* hexagonal Ag2Ga2Se3S [P63]: ML-DFT-r2SCAN static dielectric constant 10.1
* tetragonal NiTiMoO6 [P-421m]: ML-PBEsol+U static dielectric constant 91
* hexagonal K6Si5Cl2F24 [P63mc]: ML-DFT-r2SCAN static dielectric constant 5.71
* triclinic Cs2SrLiPr2Br11 [P1]: ML-r²SCAN+rVV10 and HSE06 static dielectric constant 7.4